Approximate values: calculated results with some random noise added.

For reference, the approximate DFT (r2SCAN) E_b for C_As[-1] + Si_As[-1] → (C_As–Si_As)[-2] (positive means attraction) for the complex formed by a Si-on-As substitution and a C-on-As substitution in cubic gallium arsenide is about -0.88 eV.
If you need the E_b for neutral pair from neutral constituents (positive means attraction) for the complex formed by a vacancy on the La sublattice and a Ge-on-La substitution in hexagonal lanthanum oxide (No. 164) (remark: the host may rearrange around Ge_La–v_La(0); Ge_La–v_La can rearrange into a lower defect; the host may rearrange around v_La(0)), approximate hybrid DFT (HSE06) gives 3.3 eV.
Modelling GaAs0.6875P0.3125/Al0.3125Ga0.6875As0.75P0.25 on AlAs0.4375P0.5625(001) with approximate HSE06 + SOC, one finds that the conduction band discontinuity ΔE_c (positive if higher in Al₀.₃₁₂₅Ga₀.₆₈₇₅As₀.₇₅P₀.₂₅) is about -0.38 eV.
The value we adopt for the approximate DFT (r2SCAN) valence band discontinuity ΔE_v (positive if higher in In₀.₅Ga₀.₅As) of the In₀.₅Ga₀.₅As/InP(001) interface is 0.37 eV.
Within the approximate DFT (r2SCAN) approximation, the (0 0 1) in-plane migration barrier for Ca migration by the interstitial mechanism in ZnO (P63mc, wurtzite, charge +2) (remark: In r2SCAN a form with the displaced host atom further from the guest, or the host further rearranged, lies up to 0.3 eV below the lowest compact form) takes the value 0.39 eV.
According to approximate hybrid DFT (HSE06), the conduction band discontinuity ΔE_c (positive if higher in In₀.₂₅Ga₀.₇₅As) for the In₀.₂₅Ga₀.₇₅As/GaAs(001) interface equals about -0.3 eV.
At the approximate DFT (r2SCAN) level, the peak energy of the highest guest-atom jump for Ru-vacancy-assisted migration of Ru-site Ta in hcp ruthenium (No. 194) is 1.03 eV.
With exchange and correlation described by approximate DFT (r2SCAN), the migration barrier for 3D percolation for O-vacancy-assisted migration of O-site C in rutile germanium dioxide (No. 136, charge state 0, unpaired electrons: 2) (remark: In HSE06 the form with 0 unpaired electrons is 0.08 eV lower, and its own barrier is 2.84 eV) is 3.05 eV.
With the approximate LDA (VASP, on a learned potential's structure) functional, the average segregation energy per defect for a Σ = 13 (134) copper grain boundary with S in place of the tightly packed Cu atom works out to -1.18 eV.
